Estimates, from a fitted model

# ML-estimated band-gap energy [eV]; ML-estimated static permittivity
CuP15 | 1.34, 10.8
TlAg0.85Cu0.15Te | 0.59, 37.7
K0.98Cs0.02F | 10.46, 5.4
Cu0.9Cd0.1CrO2 | 2.98, 9.7
Ca2Cd0.32Hg0.68N2 | 1.40, 13.9
SrTb4S7 | 2.40, 17.6
NaBi3O5 | 2.74, 22.2
Cs2RbCuCl5 | 2.02, 5.7
CsSmMgSe3 | 2.73, 10.7
Cs4TbBe2VO8 | 3.24, 10.7
KInCl4 | 4.79, 6.1
AgSbI4 | 1.93, 16.9
trigonal I2O (P-3m1, no. 164) | 1.29, 9.9
K3Tb4GaBi4S15 | 1.79, 28.1
Lu0.27Nd0.73VO4 | 3.55, 11.6
CsAlBr3 | 4.20, 7.6